Estimates, from a fitted model

# ML-estimated average volume per atom [Å³]; ML-estimated formation enthalpy per atom [eV atom⁻¹]
Cs<sub>2</sub>GeSe<sub>4</sub>: 36 -0.9
LiBr<sub>0.32</sub>I<sub>0.68</sub>: 25 -1.5
H<sub>6</sub>NiS<sub>6</sub>Zn<sub>2</sub> (space group P2<sub>1</sub>/c): 15.4 -0.45
H<sub>2</sub>C<sub>4</sub>S<sub>2</sub>O<sub>3</sub>: 13.1 -0.29
YAsSe2O8 (space group Aem2): 13.7 -1.8
cobalt ruthenium oxide (Co<sub>15</sub>Ru<sub>3</sub>O<sub>14</sub>): 10.4 -1.1
CoH<sub>4</sub>C<sub>2</sub>SO<sub>3</sub>F: 11.5 -0.9
erbium cobalt germanide (Er<sub>3</sub>Co<sub>2</sub>Ge<sub>3</sub>): 18.5 -0.77
C<sub>10</sub>H<sub>22</sub>Cl<sub>4</sub>Te<sub>2</sub>Sn: 12.5 -0.13
La-Cd compound LaCd<sub>2</sub>: 27 -0.37
H<sub>12</sub>N<sub>2</sub>O<sub>19</sub>Sb<sub>4</sub>V<sub>4</sub>: 11.3 -1.4
Cl<sub>4</sub>H<sub>2</sub>O<sub>3</sub>Zr<sub>2</sub>: 17.9 -2.3
CuH<sub>5</sub>C<sub>3.8</sub>Si<sub>0.2</sub>N<sub>2</sub>OF<sub>2</sub>: 10.3 -0.57
ZnGaSbSe: 26 -0.48
potassium gallium sulfide (K<sub>5</sub>GaS<sub>4</sub>): 29 -1.4
H<sub>2</sub>KO<sub>3</sub>SeV: 15.3 -1.6
K<sub>6</sub>O<sub>5</sub>: 19.5 -1.2
Al-Cu-In compound AlCu<sub>2</sub>In: 15.6 -0.13
calcium rhodium oxide (Ca<sub>2</sub>RhO<sub>4</sub>): 12.3 -2.3
MnH₅C₄N₃Cl₂: 12.9 -0.27
iron oxide (Fe<sub>0.96</sub>O<sub>0.04</sub>): 11.8 -0.04
YRu: 19.6 -0.36
C<sub>5</sub>F<sub>10</sub>Li<sub>2</sub>O<sub>11</sub>Ru<sub>4</sub>: 11.9 -1.7
pyrochlore Ce<sub>2</sub>Hf<sub>2</sub>O<sub>7</sub>: 13.8 -3.9